Approximate values: calculated results with some random noise added.

System: the fluorine–vacancy pair moving on the oxygen sublattice in diindium trioxide (Ia-3, No. 206, bixbyite, +3 charge state) (remark: The guest and the vacancy have formal charges of one sign, so they may repel, and be kept together only by the definition); functional: approximate r2SCAN meta-GGA; energy of the highest-lying transition state in which the impurity atom moves: 0.9 eV.
Result for InP/Al0.3125In0.6875As, pseudomorphic on InP(001), approximate HSE06+SOC level, valence band lineup (first layer measured from the second layer): about -0.24 eV.
The approximate r2SCAN meta-GGA prediction for the lowest site segregation energy ΔE_seg of Fe-doped Ru at 800 K is about -0.76 eV.
Applied to a defect pair of a nitrogen interstitial and a nitrogen interstitial in wurtzite aluminium nitride, approximate r2SCAN meta-GGA gives the (−2/−1) defect level above the top of the valence band as about 2.61 eV.
Approximate HSE06 hybrid DFT predicts the (0/+1) defect level above the top of the valence band for a defect pair of a vacant carbon site and a chlorine substitutional on carbon in 4H-carborundum (remark: Cl_C–v_C(+1) has rearranged away from the named sites; Cl_C–v_C(0) has rearranged away from the named sites) to be 2.51 eV.
What does approximate HSE06 hybrid DFT give for the metastable acceptor ionization energy (−1/0) of a vacancy of Si next to interstitial H in HfSiO4 (I41/amd) (remark: the host may rearrange around v_Si–H_i(0))? about 2.9 eV.
The valence band lineup (bottom layer measured from the top layer) that approximate r2SCAN+rVV10 with HSE06 band edges assigns to monolayer Ca(OH)2 stacked on monolayer Bi2Te2S (remark: this method failed a lab check: barrier for holes) is about 0.10 eV.
